# Neural-network predictions for materials that may not exist (not simulated directly)

compound, space group, system, theory, surface energy [J/m2]
SbBiTe2Se(01-18), "R3m, No. 160", -, ML-r²SCAN+rVV10, 0.4
Y2Be3Si5(0001), "P-3m1, No. 164", -, ML-r2SCAN meta-GGA, 0.8
europium thioaluminate(010), "Cccm, No. 66", -, ML-r2SCAN meta-GGA, 0.5
AlNOF4, P21, (101) surface, ML-r²SCAN+rVV10, 0.5